Surrogate-model predictions

* Fm-3m Au(110) on Pnma Cr3C2(001): estimated r2SCAN+rVV10 work of separation 3.18 J/m²
* RuSb₂(010) on CdF₂(111): estimated r2SCAN+rVV10 work of separation 0.57 J/m²
* R-3m RbSmSe2(0001) on F-43m AlSb(111)B: estimated r2SCAN+rVV10 work of separation 0.4 J/m²
* P63/mmc TaS2(0001) on P-1 Nb2Se9(001): estimated r2SCAN+rVV10 (remark: this method failed a lab check: work of separation) work of separation 0.19 J/m²
* Li(110) on SrAg₅(0001): estimated r2SCAN+rVV10 work of separation 1.7 J/m²
* CuAl₂(110) on Pt(111): estimated r2SCAN+rVV10 work of separation 5.03 J/m²
* RbHoS₂(101̄4) on PbTe(111): estimated r2SCAN+rVV10 work of separation 0.44 J/m²
* LaNi₂(111) on YGe(010): estimated r2SCAN+rVV10 work of separation 2.01 J/m²
* Mo₂GaC(0001) on LaPd₃(111): estimated r2SCAN+rVV10 work of separation 3.68 J/m²
* CuInS₂(110) on LaOF(100): estimated r2SCAN+rVV10 work of separation 1.22 J/m²
* SrSn₂As₂(0001) on VB(111): estimated r2SCAN+rVV10 work of separation 1.28 J/m²
* film of Sb(0001) on 4H-type SiC(101̄0): estimated r2SCAN+rVV10 (remark: this method failed its lab check) work of separation 1.34 J/m²